Learned estimates of DFT results (not calculations)

Ni2O(SO4) in C2/m, interstitial Fe by an ML model of the study of a defect (r2SCAN, against HSE06's band edges) (remark: further charges may be stable) -> defect's formation energy in mid-gap, under the growth that favours it 3.30 eV
sodium barium neptunium oxide (NaBa2NpO6) in C2/m, no. 12, interstitial H atom (H(i)) by an ML model of the study of a defect (r2SCAN, against HSE06's band edges) (remark: further charges may be stable) -> defect's formation energy in mid-gap, under the growth that favours it 0.01 eV
barium hafnium selenide (Ba2HfSe4) in P21/m, no. 11, missing Se atom (v(Se)) by an ML model of the study of a defect (r2SCAN, against HSE06's band edges) (remark: further charges may be stable) -> defect's formation energy in mid-gap, under the growth that favours it 1.55 eV
NbBaSbO6 in P-31c, no. 163, W replacing Sb (W(Sb)), in the growth regime where the defect forms most readily by ML-r2SCAN with HSE06 band edges (remark: further charges may be stable) -> formation energy with Fermi level in mid gap -0.28 eV
CdK2Ge2O6 in C2221, no. 20, missing O atom (v(O)), in the growth regime where the defect forms most readily by ML-r2SCAN with HSE06 band edges (remark: further charges may be stable) -> formation energy with Fermi level in mid gap 0.43 eV
calcium aluminum arsenide (Ca3Al2As4) in C2/c, no. 15, Pt replacing Al (Pt(Al)), in the growth regime where the defect forms most readily by ML-r2SCAN with HSE06 band edges (remark: further charges may be stable) -> formation energy with Fermi level in mid gap 1.75 eV
Hf6YGe3AsO22 in P21/c, no. 14, interstitial O (O(i)), in the growth regime where the defect forms most readily by ML-r2SCAN with HSE06 band edges (remark: further charges may be stable) -> formation energy with Fermi level in mid gap 2.49 eV
Sr2Si in Pnma, Tb on Sr's site, in the growth that favours it most by ML-r2SCAN with HSE06 band edges (remark: further charges may be stable) -> formation energy with Fermi level in mid gap 0.01 eV
zinc beryllium selenide (ZnBe3Se4) in R3m, no. 160, missing Se atom (v(Se)), in the growth regime where the defect forms most readily by ML-r2SCAN with HSE06 band edges (remark: further charges may be stable) -> formation energy with Fermi level in mid gap 1.70 eV
lithium aluminum sulfide (LiAl5S8) in F-43m, no. 216, interstitial Li (Li(i)), in the growth regime where the defect forms most readily by ML-r2SCAN with HSE06 band edges (remark: further charges may be stable) -> formation energy with Fermi level in mid gap 0.04 eV
CuNbS3 in Pnma, V on Cu's site, in the growth that favours it most by ML-r2SCAN with HSE06 band edges (remark: further charges may be stable) -> formation energy with Fermi level in mid gap 0.59 eV
LiZrIrSn in F-43m, Pd on Li's site, in the growth that favours it most by ML-r2SCAN with HSE06 band edges (remark: further charges may be stable) -> formation energy with Fermi level in mid gap 0.65 eV
Ba3Al2As4 in C2/c, Al on Ba's site, in the growth that favours it most by ML-r2SCAN with HSE06 band edges (remark: further charges may be stable) -> formation energy with Fermi level in mid gap 1.71 eV
rubidium tantalum iron oxide (RbTaFe2O6) in Pmn21, no. 31, interstitial H atom (H(i)), in the growth regime where the defect forms most readily by ML-r2SCAN with HSE06 band edges (remark: further charges may be stable) -> formation energy with Fermi level in mid gap 0.17 eV
mercury titanium oxide (Hg2TiO4) in I-42d, no. 122, interstitial Na atom (Na(i)) by an ML model of the study of a defect (r2SCAN, against HSE06's band edges, with one trapped carrier's self-interaction removed) (remark: further charges may be stable) -> defect's formation energy in mid-gap, under the growth that favours it 0.36 eV
zirconium cadmium tin phosphide (Zr2Cd5Sn3P10) in Pna21, no. 33, antisite P on the Cd sublattice (P(Cd)), in the growth regime where the defect forms most readily by ML-r2SCAN with HSE06 band edges (remark: further charges may be stable) -> formation energy with Fermi level in mid gap 1.90 eV